These calculated values have been blurred a little, so none is exact

approximate HSE run on HfO2 [Pca21], Sc on Hf's site next to Y on Hf's site (remark: the host may rearrange around Sc_Hf–Y_Hf(0)) finished: binding energy Eb (energy cost of separating the pair) for Sc(Hf)[0] + Y(Hf)[0] -> (Sc(Hf)–Y(Hf))[0] = 0.19 eV
approximate HSE run on MgO [Fm-3m], N on O's site next to Na on Mg's site (remark: N_O–Na_Mg(+4) may not be converged; N_O(+4) may not be converged) finished: binding energy Eb (energy cost of separating the pair) for N(O)[4+] + Na(Mg)[0] -> (N(O)–Na(Mg))[4+] = 2.46 eV
approximate r²SCAN run on ordered ferroelectric Hf0.5Zr0.5O2, As interstitial migration, q=+5 finished: migration barrier along [1 0 0] = 2.86 eV
approximate HSE run on monoclinic ZrO2 [#14], vacancy–vacancy complex (V(Zr)–V(O)) (remark: v_Zr can rearrange into a lower defect) finished: binding energy Eb (energy cost of separating the pair) for EF at midgap = 2.93 eV